# Learned estimates of DFT results for materials that may not exist (not first-principles results)

Formula & Symmetry & System & Theory & Remark & Result \\
\hline
ScPd$_2$Ga/SiGe(110) Schottky contact & - & - & ML-r2SCAN & - & areal energy density of the interface 0.5 J m⁻² \\
TmTaO4 & P1 & - & ML-HSE06, on the structure from r²SCAN & - & optical dielectric constant ε$_∞$ calculated with HSE06 4.2 \\
La$_2$MoS$_5$ & #62 & - & ML-r2SCAN & - & hole mass 1.3 m₀ \\
Pm-3m CsCl(110) on P-4m2 InGaAs2(100) [zincblende (110)] & - & - & ML-r²SCAN+rVV10 & this method failed a lab check & work of separation per unit area 0.3 J m⁻² \\
ZrMo$_2$CAs & #63 & - & ML-r2SCAN & - & ΔH$_f$ -0.5 eV atom⁻¹ \\
NbB(010)–Ir(111) interface & - & - & ML-r²SCAN+rVV10 & this method failed a lab check & interface separation energy 5.4 J m⁻² \\
Ni$_3$In$_2$Si$_3$O$_{12}$ & #62 & - & ML-r2SCAN & - & hole mass 10 m₀ \\
Ca$_7$Bi$_2$S$_{10}$ & #2 & N-on-S substitution & ML-HSE06 & further charges may be stable & (0/1−) defect level above the top of the valence band 0.3 eV \\
TaZnCu$_2$AgF$_{12}$ & #8 & - & ML-r2SCAN & - & electron band mass 23 m₀ \\
LiPtBi & #115 & - & ML-r²SCAN+rVV10 & - & modulus of rigidity (G) 17 GPa \\
amorphous Ge42Nb25C20Sn13 oxide & - & - & ML-r²SCAN+rVV10 & a learned potential made the glass & mass density ρ$_m$ 4.0 g/cc \\
Mg$_4$Mn$_2$NiSn$_8$Au$_7$ & #160 & - & ML-r2SCAN & - & modulus of rigidity (G) 30 GPa \\
bcc W & - & isolated Sn solute atom & ML-r2SCAN & - & dissolution energy from the elemental solute 1.8 eV \\
amorphous Ga$_{0.8}$Hf$_{0.2}$O$_{1.09}$N$_{0.27}$–4H-SiC interface & - & - & ML-r²SCAN with hybrid band edges & a learned potential made the glass; this method failed a lab check & conduction band offset (CBO, Ga$_{0.8}$Hf$_{0.2}$O$_{1.09}$N$_{0.27}$ relative to 4H-SiC) -0.7 eV \\
R-3m GaGeTe(0001) on P4/nmm BiOI(001) & - & - & ML-r²SCAN+rVV10 with HSE06 band edges & - & hole barrier from GaGeTe into BiOI 2.2 eV \\
NiP on AlGaN2(0001) & - & - & ML-r2SCAN & - & areal energy density of the interface 1.4 J m⁻² \\
LaSc2S4 & Cmcm & - & ML-r2SCAN & - & modulus of rigidity (G) 45 GPa \\
Al$_3$GaFePb$_3$S$_4$ & #2 & (101) slab & ML-RPBE & - & Cl adsorption energy (RPBE) -1.2 eV \\
In0.375Al0.25Ga0.375As/In0.9375Ga0.0625As0.875P0.125 on MgS0.5Se0.5(001) & - & - & ML-HSE06 + spin-orbit coupling & this method failed a lab check & electron barrier from In$_{0.375}$Al$_{0.25}$Ga$_{0.375}$As into In$_{0.9375}$Ga$_{0.0625}$As$_{0.875}$P$_{0.125}$ -0.5 eV \\
rubidium cerium uranium sulfide (Rb2Ce2US6) & C2/m & - & ML-r²SCAN+rVV10 & - & compression modulus 33 GPa \\
ScSe/AlGaN$_2$(10-10) Schottky contact & - & - & ML-r²SCAN with HSE06 band edges & this method failed a lab check & φ$_{Bn}$ 1.6 eV \\
melt-quenched amorphous Si$_{0.74}$B$_{0.18}$Al$_{0.08}$O$_{0.95}$N$_{0.61}$ & - & - & ML-r2SCAN & a learned potential made the glass & static relative permittivity 5.5 \\
Pm-3m ScPd3(100) on R-3m Sr3V2O8(01-12) & - & - & ML-r²SCAN+rVV10 & this method failed a lab check & work of separation per unit area 1.3 J m⁻² \\
SrCoOS & #186 & - & ML-r2SCAN & - & optical dielectric constant 5.2 \\
Rh5MnZn6 & Immm & - & ML-r2SCAN & - & plasma energy 4.2 eV \\
Sb$_9$O$_{21}$(PO$_4$) & #5 & - & ML-r2SCAN & - & estimated electronic band gap 1.8 eV \\
melt-quenched amorphous SiO$_2$–Al$_2$O$_3$–GeO$_2$ (80.2 mol% SiO$_2$, 7 mol% Al$_2$O$_3$, 12.8 mol% GeO$_2$) & - & - & ML-r²SCAN+rVV10 & a learned potential made the glass & formation energy E$_f$ -2.8 eV atom⁻¹ \\
C$_9$H$_{14}$N$_4$O$_4$ & #4 & - & ML-HSE06 & - & estimated electronic band gap 4.9 eV \\
ScHCl2 & P63/mmc & - & ML-r²SCAN and r²SCAN+rVV10 & - & ε(0) 8 \\
Sr$_6$InAl & #139 & (Al_In + In_Al) defect complex, charge: 0 & ML-r2SCAN & - & formation energy of a pair of neighbouring anti-site defects 0.0 eV \\
Au$_3$Zr/amorphous HfO$_2$ stack & - & - & ML-r2SCAN & a learned potential made the glass & W$_{sep}$ (unrelaxed) 2.1 J m⁻² \\
Mg3Te2Se & P-3m1 & at 300 K & ML-r²SCAN+rVV10 & - & monoisotopic lattice thermal conductivity 2.7 W/m-K \\